Machine-learning estimates, not calculations

According to ML-r²SCAN+rVV10, CoAl(110) (Pm-3m) grown on Ag2GeS3(100) (Cmc2_1) (remark: this method failed a lab check: work of separation) has a W_sep of 1.58 J m⁻².

According to ML-r²SCAN+rVV10, NbSi2(10-10) (P6_222) grown on Ni(100) (Fm-3m) has a W_sep of 4.5 J m⁻².

At the ML-r²SCAN+rVV10 level, Ni3P(101) (I-4) grown on TaO2(100) (P4_2/mnm) shows a W_sep of 1.63 J m⁻².

According to ML-r²SCAN+rVV10, BaMoO3(100) (Pm-3m) grown on FeNi3(100) (Pm-3m) has a W_sep of 3.02 J m⁻².

According to ML-r²SCAN+rVV10, RuB2(110) (Pmmn) grown on GaP(110) (F-43m) (remark: this method failed a lab check: work of separation) has a W_sep of 2.19 J m⁻².

At the ML-r²SCAN+rVV10 level, Ta5B6(010) (Cmmm) grown on Co2MnSi(111) (Fm-3m) shows a W_sep of 5.46 J m⁻².

At the ML-r²SCAN+rVV10 level, Pm-3m Ca3PN(110) on I-42d CuAlS2(101) shows a W_sep of 0.95 J m⁻².

At the ML-r²SCAN+rVV10 level, Mg2Si(110) (Fm-3m) grown on BaS(100) (Fm-3m) shows a W_sep of 0.51 J m⁻².

According to ML-r²SCAN+rVV10, ZrSi2(001) (Cmcm) grown on CsAgO(110) (I4/m) (remark: this method failed a lab check: work of separation) has a W_sep of 1.05 J m⁻².

According to ML-r²SCAN+rVV10, Sb2S3(100) (Pnma) grown on WO3(001) (P4/nmm) has a W_sep of 0.21 J m⁻².

According to ML-r²SCAN+rVV10, PrPt2(110) (Fd-3m) grown on Ru(0001) (P6_3/mmc) has a W_sep of 3.68 J m⁻².

At the ML-r²SCAN+rVV10 level, NdCd(110) (Pm-3m) grown on Hf3Si2(100) (P4/mbm) shows a W_sep of 2.58 J m⁻².

At the ML-r²SCAN+rVV10 level, Sr3As4(010) (Fdd2) grown on Bi2Te3(0001) (R-3m) shows a W_sep of 0.42 J m⁻².

According to ML-r²SCAN+rVV10, Fe(110) (Im-3m) grown on Nb3Si(100) (P4_2/n) has a W_sep of 4.18 J m⁻².

At the ML-r²SCAN+rVV10 level, Fm-3m Pt(110) on P213 RhSi(110) shows a W_sep of 4.33 J m⁻².

According to ML-r²SCAN+rVV10, Rh(110) (Fm-3m) grown on LiTl(100) (Pm-3m) has a W_sep of 3 J m⁻².

At the ML-r²SCAN+rVV10 level, WC(10-10) (P-6m2) grown on CoF2(110) (P4_2/mnm) (remark: this method failed a lab check: work of separation) shows a W_sep of 0.88 J m⁻².

At the ML-r²SCAN+rVV10 level, MoO2(100) (P4_2/mnm) grown on NiF2(110) (P4_2/mnm) (remark: this method failed a lab check: work of separation) shows a W_sep of 1.19 J m⁻².

At the ML-r²SCAN+rVV10 level, a Ce(001) coating on Ti2N(110) (anti-rutile structure) (remark: this method has passed no lab check, and failed one on pairs that react) shows a W_sep of 2.8 J m⁻².

According to ML-r²SCAN+rVV10, P63mc Ru7B3(10-10) on P63/mmc La(0001) has a W_sep of 3.99 J m⁻².

At the ML-r²SCAN+rVV10 level, MgO(100) (Fm-3m) grown on ScF3(110) (Pm-3m) shows a W_sep of 0.47 J m⁻².

According to ML-r²SCAN+rVV10, W2B(211) (I4/mcm) grown on Hf5Al3N(10-10) (P6_3/mcm) has a W_sep of 4.34 J m⁻².

According to ML-r²SCAN+rVV10, CaNb2O6(100) (Pbcn) grown on YScO3(001) (Pnma) has a W_sep of 1.01 J m⁻².

At the ML-r²SCAN+rVV10 level, LaS(100) (Fm-3m) grown on V3B2(100) (P4/mbm) shows a W_sep of 2.41 J m⁻².

According to ML-r²SCAN+rVV10, LaPb3(110) (Pm-3m) grown on KPrO2(10-14) (R-3m) (remark: this method failed a lab check: work of separation) has a W_sep of 0.63 J m⁻².

According to ML-r²SCAN+rVV10, ScGe(001) (Cmcm) grown on TmNiSb(110) (F-43m) (remark: this method failed a lab check: work of separation) has a W_sep of 2.04 J m⁻².

At the ML-r²SCAN+rVV10 level, Hf3Ge(100) (P4_2/n) grown on ScRh3(100) (Pm-3m) shows a W_sep of 5.44 J m⁻².

At the ML-r²SCAN+rVV10 level, ZrSi(010) (Cmcm) grown on NiSb(10-11) (P6_3/mmc) shows a W_sep of 2.68 J m⁻².

According to ML-r²SCAN+rVV10, Fm-3m Yb(100) on Cmcm HfGe2(021) has a W_sep of 2.27 J m⁻².

At the ML-r²SCAN+rVV10 level, BaZnOS(010) (Cmcm) grown on BaZnF4(010) (Cmc2_1) shows a W_sep of 0.45 J m⁻².

According to ML-r²SCAN+rVV10, CsBr(100) (Pm-3m) grown on HfPdSn(100) (F-43m) has a W_sep of 0.78 J m⁻².

At the ML-r²SCAN+rVV10 level, Zr2Se(010) (Pnnm) grown on Nd(0001) (P6_3/mmc) shows a W_sep of 2.34 J m⁻².